Estimates for ideal, clean interfaces

With ML-r2SCAN+rVV10, we obtain for tetragonal TaAs(001)/tetragonal MgF2(110) (remark: this method failed a lab check: work of separation) a W_sep of 0.82 J/m2. With ML-r2SCAN+rVV10, we obtain for hexagonal Ti2InN(0001)/rhombohedral LaCuO2(11-20) (remark: this method failed a lab check: work of separation) a W_sep of 2.13 J/m2. Calculations on orthorhombic YGe3(010)/trigonal CaCd2As2(10-11) with ML-r2SCAN+rVV10 (remark: this method failed a lab check: work of separation) yield a W_sep of 1.13 J/m2. Calculations on cubic Ag(100)/cubic Co(100) with ML-r2SCAN+rVV10 yield a W_sep of 2.91 J/m2.